Estimates from a network trained on simulations for materials that may not exist (not simulated directly):

According to ML-r²SCAN, Cs1 Cu1 S1 Se2 Zr1 (Cmcm, #63) has a vibrational free energy at 1000 K of -451 meV per atom.
At the ML-r2SCAN+rVV10 level, In2 S1 Si1 (I4̄2d, #122) shows a vibrational free energy at 1000 K of -399 meV per atom.